Estimated by a model fitted to DFT

At the ML-predicted r2SCAN+rVV10 level, Sr3SiO(010) covered by ZrN(100) (remark: this method failed a lab check: work of separation) shows an interface separation energy of 1.15 J/m2.
At the ML-predicted r2SCAN+rVV10 level, Rh(100) covered by NdPt2(100) shows an interface separation energy of 4.11 J/m2.
According to ML-predicted r2SCAN+rVV10, Rh(111) covered by Ni3N(0001) has an interface separation energy of 5.11 J/m2.
At the ML-predicted r2SCAN+rVV10 level, P6/mmm ZrB2(0001) on Fm-3m NaBr(110) (remark: this method failed a lab check: work of separation) shows an interface separation energy of 0.8 J/m2.
According to ML-predicted r2SCAN+rVV10, I4/mcm Mo5Ge3(100) on Fm-3m Pt(111) has an interface separation energy of 3.65 J/m2.
According to ML-predicted r2SCAN+rVV10, BeO(10-10) covered by PtSn(10-11) (remark: this method failed a lab check: work of separation) has an interface separation energy of 0.77 J/m2.
At the ML-predicted r2SCAN+rVV10 level, C2/m AlNbO4(110) on F-43m ZnS(110) shows an interface separation energy of 0.67 J/m2.
According to ML-predicted r2SCAN+rVV10, ZrTe3(10-1) covered by Pd3B(001) has an interface separation energy of 1.63 J/m2.
According to ML-predicted r2SCAN+rVV10, RbTmS2(10-14) covered by Sr2PdO3(001) has an interface separation energy of 0.8 J/m2.
At the ML-predicted r2SCAN+rVV10 level, Cmcm Pd3S(001) on Pm-3m HfRu(100) shows an interface separation energy of 5.03 J/m2.
At the ML-predicted r2SCAN+rVV10 level, YH2(110) covered by CrB(010) shows an interface separation energy of 2.31 J/m2.
At the ML-predicted r2SCAN+rVV10 level, KI(110) covered by Mo3Al2C(110) (remark: this method failed a lab check: work of separation) shows an interface separation energy of 0.73 J/m2.